Within ML-r²SCAN shifted to the HSE06 gap, Tm$_{18}$Pu$_{3}$Zr$_{2}$CuO$_{41}$ (space group C2, no. 5) is found to have a reciprocal dispersive power of 16.8.

C$_{8}$H$_{10}$FN$_{3}$O$_{2}$ (space group P-1, no. 2) was studied in ML-r²SCAN+rVV10 shifted to the HSE06 gap, where its reciprocal dispersive power equals 24.3.

Pb3MgBr8 (space group R-3m) was studied in ML-r²SCAN+rVV10 shifted to the HSE06 gap, where its reciprocal dispersive power equals 17.3.

Within ML-r²SCAN+rVV10 shifted to the HSE06 gap, K$_{2}$Ti(OH)$_{6}$ (space group R-3, no. 148) is found to have a reciprocal dispersive power of 35.3.

SrAg2PuCl8 (space group P-1) was studied in ML-r²SCAN+rVV10 shifted to the HSE06 gap, where its reciprocal dispersive power equals 9.8.

Within ML-r²SCAN with independent particles and HSE06's gap, Ca2WO5 (space group I-42d) is found to have a reciprocal dispersive power of 35.1.

Cs$_{2}$Rb$_{3}$AtO$_{6}$ (space group C2/m, no. 12) was studied in ML-r²SCAN shifted to the HSE06 gap, where its reciprocal dispersive power equals 15.7.

Within ML-r²SCAN shifted to the HSE06 gap, AlGaF$_{6}$ (space group P4/mbm, no. 127) is found to have a reciprocal dispersive power of 121.

Lu$_{3}$Sc$_{9}$Au$_{4}$Se$_{24}$ (space group Pca2$_{1}$, no. 29) was studied in ML-r²SCAN shifted to the HSE06 gap, where its reciprocal dispersive power equals 6.8.

Within ML-r²SCAN+U+rVV10 shifted to the HSE06 gap, Ni$_{5}$(MoO$_{3}$)$_{4}$Br$_{2}$ (space group C2/c, no. 15) is found to have a reciprocal dispersive power of 11.2.

Ba$_{5}$OSe$_{4}$ (space group I4, no. 79) was studied in ML-r²SCAN+rVV10 shifted to the HSE06 gap, where its reciprocal dispersive power equals 12.1.

TlBrF$_{4}$ (space group C2/c, no. 15) was studied in ML-r²SCAN shifted to the HSE06 gap, where its reciprocal dispersive power equals 24.6.